Machine-learning estimates for materials that may not exist (not simulated directly).

We ran ML-HSE06 + SOC on In0.3125Ga0.6875As0.4375Sb0.5625/MgSe0.3125Te0.6875 on GaSb(001) (remark: this method failed a lab check) and found that its valence band offset ΔEv (positive if lower in MgSe0.3125Te0.6875) is 1.31 eV.

We ran ML-r2SCAN+rVV10 with HSE06 band edges on a ZnTiO3(10-14)/CuInSe2(110) stack and found that its valence band offset ΔEv (positive if lower in CuInSe2) is -2.82 eV.

When Ge(SeO3)2 (space group P21/c, #14) is calculated with ML-r²SCAN, the static relative permittivity is 7.3.

We ran ML-r2SCAN+rVV10 with HSE06 band edges on W(110) on an YVO4(100) substrate and found that its n-type Schottky barrier is 0.39 eV.